{"formula": "LaInO3/AgNbO3 interface on LaYO3(001)", "xc": "an ML model of a dielectric-dependent hybrid+SOC", "remark": "this method failed a lab check", "valence band offset ΔEv (positive if lower in the second layer) [eV]": -0.65}
{"formula": "Pb3Mo on top of a-ZrO2", "xc": "ML-r2SCAN", "remark": "a learned potential made the glass", "unrelaxed interfacial separation energy per unit area [J/m^2]": 0.33}